Approximate values from a learned model for known or invented materials

- amorphous Ge15Sb55Te30: an ML model of a learned potential mass per unit volume 5.92 g cm⁻³
- C$_{14}$H$_{16}$N$_{4}$S$_{2}$Si in R-3: ML-DFT-r2SCAN r2SCAN high-frequency relative permittivity 3.01
- PdOs$_{2}$O$_{6}$ in Immm: ML-DFT-r2SCAN predicted electronic band gap 0.00 eV
- Pd$_{9}$Ga$_{2}$Al in P4/mmm, aluminum–palladium anti-site defect pair, charge: 0: ML-DFT-r2SCAN energy required to interchange two atoms on nearby lattice sites 0.37 eV